# Machine-learning estimates for possibly hypothetical materials

## Y2ScTl9I18 in Pcca
ML-DFT-HSE06 results
predicted VBM–CBM gap: 3.0 eV

## HgSiN2 in Pna21
an ML model of an optimally tuned hybrid with spin-orbit coupling results
predicted VBM–CBM gap: 2.0 eV

## Ba2Sr2Bi3 in C2/m
ML-DFT-HSE06 results
predicted VBM–CBM gap: 0.7 eV

## Ba3Mg2Cl10 in P2/c
ML-DD-RSH-CAM with spin-orbit coupling results
predicted VBM–CBM gap: 8.5 eV

## AsO2(OH) in P2_1/c
ML-DFT-HSE06 results
predicted VBM–CBM gap: 5.3 eV

## CaTeO3 in I41/amd
ML-DFT-HSE06 results
predicted VBM–CBM gap: 4.4 eV

## BaMg2O3 in Pmmn
ML-DFT-HSE06 results
predicted VBM–CBM gap: 4.7 eV

## K7CdSe2Br12F5 in C2/m
ML-G0W0 with spin-orbit coupling results
predicted VBM–CBM gap: 4.1 eV

## CrPt2O4 in P-1
ML-DFT-HSE06 results
predicted VBM–CBM gap: 0.0 eV

## Y4Ni3Hg3Te10Se3 in C2/c
ML-DFT-HSE06 results
predicted VBM–CBM gap: 0.4 eV

## BaMnSi2S6 in C2/c
ML-DFT-HSE06 results
predicted VBM–CBM gap: 3.2 eV

## MnNCl in Pmmn
ML-DFT-HSE06 results
predicted VBM–CBM gap: 0.2 eV

## Rb2Mn3Te4 in Imm2
ML-DFT-HSE06 results
predicted VBM–CBM gap: 2.7 eV

## Sr(NH2)2 in P1
ML-DFT-HSE06 results
predicted VBM–CBM gap: 3.7 eV

## RbW3O9F in Cc
ML-DFT-HSE06 results
predicted VBM–CBM gap: 3.9 eV

## Sc6SeS5 in Pnnm
ML-DFT-HSE06 results
predicted VBM–CBM gap: 0.0 eV

## NiMnTa4O12 in C2
ML-DFT-HSE06 results
predicted VBM–CBM gap: 3.9 eV

## Y2Lu2Zr2SeO9 in P4/mmm
ML-DD-r2SCANH with spin-orbit coupling results
predicted VBM–CBM gap: 3.4 eV

## TiVO4 in Cmmm
ML-DFT-HSE06 results
predicted VBM–CBM gap: 2.2 eV

## BeGa2Se4 in P-42m
ML-DFT-HSE06 results
predicted VBM–CBM gap: 2.4 eV

## NaCr2AmO8 in P6_3/mmc
ML-DFT-HSE06 results
predicted VBM–CBM gap: 2.5 eV

## HfNb4S8 in P6_3/mmc
ML-DFT-HSE06 results
predicted VBM–CBM gap: 0.2 eV

## RbAc2InSe5 in I4/mcm
ML-DFT-HSE06 results
predicted VBM–CBM gap: 2.1 eV

## Ra4NbSb3O14 in Pc
ML-DFT-HSE06 results
predicted VBM–CBM gap: 3.4 eV